Estimates, from a fitted model

# ML-estimated thermal conductivity k [W/(m K)]; ML-estimated Young's modulus [GPa]
Zn0.51Mg0.49Se: 5.0, 57
Na0.9K0.1SnF3: 1.1, 29
Sn0.86Cu0.14S2: 2.0, 53
Ce9Pd26P12: 3.8, 120
Pd2TeO3: 4.9, 78
SrSnP2: 2.9, 59
NdGeSe3: 0.9, 61
LaCl2: 3.2, 40
InAs0.6N0.4: 11, 90
Rb6CoSe4: 0.8, 20
LaCoBi: 1.5, 79
RbNiAg2F5: 0.79, 43
Ta0.18W0.82C [#225]: 43, 589
Ba4GdB3O10: 1.5, 90
LaCo0.9Nb0.1O3: 3.3, 180
Cu2PtSe4Sn: 2.4, 62
Bi0.01Ga1.99O3: 13, 220
CGe: 536, 370
As2S2Se3: 1.6, 21
EuPdS: 2.0, 90
In2FeO4: 7.4, 140
Tl0.9Cs0.1InTe2: 0.41, 34
TlGa2AgBi4Se10: 0.43, 47
SrIn2Bi2: 1.4, 44
Na2In2P0.8As2.2: 1.5, 47
NaGe2BO6: 3.6, 120
FeOBr [Pmmn]: 7.1, 48
AgRbI2 [#140]: 0.34, 17
ZrNiCd [#216]: 13, 130
ZrCoAs: 7.8, 240
CuAsS2 [#62]: 1.8, 74
CaSr2Bi2: 1.2, 44